Neural-network predictions for possibly hypothetical materials (not simulated directly):

ML-r2SCAN+rVV10 predicts that a (011)-oriented C₁₄H₁₈O₈ surface (space group P2₁) has an ionization energy of 6.05 eV.

ML-r2SCAN predicts that a (001)-oriented LuBiV₂O₈ surface (space group I4̄m2) has an ionization energy of 7.49 eV.

ML-r2SCAN gives a (010)-oriented NdDyAl₂O₆ surface (space group Pmn2₁) (remark: 4f levels left out) an ionization energy of 6.36 eV.

ML-r2SCAN predicts that a (021)-oriented Fr₂TlP₃O₁₀ surface (space group P1̄) has an ionization energy of 6.25 eV.

ML-r2SCAN+rVV10 predicts that a (401̄)-oriented PrIn₇Se₂₀ surface (space group Cm) (remark: 4f levels left out) has an ionization energy of 5.48 eV.

ML-r2SCAN predicts that a (101̄)-oriented Mn₃CdGa₂O₂Br₆ surface (space group P1̄) has an ionization energy of 5.54 eV.

ML-r2SCAN predicts that a (201)-oriented Sr₃Sc₂MoO₉ surface (space group C2/m) has an ionization energy of 5.11 eV.

ML-r2SCAN+rVV10 predicts that a (011̄2)-oriented La₂S₃ surface (space group R3̄m) has an ionization energy of 5.50 eV.

ML-r2SCAN+rVV10 gives a (213̄1)-oriented Th(SO₃)₂ surface (space group R3̄) an ionization energy of 6.61 eV.

ML-r2SCAN gives a (111)-oriented TlBiF₄ surface (space group P4/mmm) an ionization energy of 6.46 eV.

ML-r2SCAN predicts that a (100)-oriented GdBiO₃ surface (space group Pnma) has an ionization energy of 5.21 eV.

ML-r2SCAN predicts that a (100)-oriented SrLaNb₂O₃N₃ surface (space group Pmc2₁) has an ionization energy of 3.64 eV.

ML-r2SCAN+rVV10 gives a (010)-oriented YbY₂Se₄ surface (space group Pnma) an ionization energy of 3.61 eV.

ML-r2SCAN+rVV10 gives a (100)-oriented P₂NHF₄ surface (space group P2₁/c) an ionization energy of 6.76 eV.

ML-r2SCAN+rVV10 predicts that a (101̄)-oriented Bi₂InSe₄Cl surface (space group C2/m) has an ionization energy of 6.07 eV.

ML-r2SCAN gives a (120)-oriented K₃Ba₃Li₄Mg₃BeP₇ surface (space group P2) an ionization energy of 3.01 eV.

ML-r2SCAN+U predicts that a (010)-oriented SbGeVO₅ surface (space group P1̄) has an ionization energy of 5.47 eV.

ML-r2SCAN+D4 gives a (100)-oriented alpha-Li₂Te₂O₅ surface an ionization energy of 5.94 eV.

ML-r2SCAN+rVV10 predicts that a (010)-oriented Cs₆Li₉Sb₅Te₁₀S₁₀ surface (space group Pmn2₁) has an ionization energy of 4.22 eV.

ML-r2SCAN gives the (001) surface of Cu2CdGeS4 (space group Pc) an ionization energy of 5.16 eV.

ML-r2SCAN+rVV10 predicts that a (100)-oriented Y₁₂Si₅S₂₈ surface (space group P1) has an ionization energy of 5.73 eV.

ML-r2SCAN gives a (111̄)-oriented ZnBe₂Se₃ surface (space group P2₁/m) an ionization energy of 6.12 eV.

ML-r2SCAN+rVV10 gives a (001)-oriented TlGd(PO₄)₂ surface (space group I4̄m2) an ionization energy of 7.51 eV.

ML-r2SCAN+U+rVV10 predicts that a (101̄)-oriented Ba₅SnTe₆O₂₂ surface (space group C2/c) has an ionization energy of 5.44 eV.